Estimated by a model fitted to DFT

With estimated r²SCAN+rVV10, we obtain for Fm$\bar{3}$m Rh$_{2}$P(111) grown on Cmc2$_{1}$ Al$_{4}$CO$_{4}$(110) (remark: this method failed a lab check: work of separation) a work of interfacial separation of 0.85 J/m^2. With estimated r²SCAN+rVV10, we obtain for I4/mmm TiH$_{2}$(101) grown on Fm$\bar{3}$m TaN(100) a work of interfacial separation of 1.76 J/m^2. With estimated r²SCAN+rVV10, we obtain for Li(110)/PbWO$_{4}$(101) (scheelite type) (remark: this method failed a lab check: a work of adhesion's change between two substrates) a work of separation (WoS) of 1.25 J/m^2. With estimated r²SCAN+rVV10, we obtain for P6/mmm SrPd$_{5}$(10$\bar{1}$0) grown on P4/mbm V$_{3}$B$_{2}$(110) a work of interfacial separation of 4.85 J/m^2.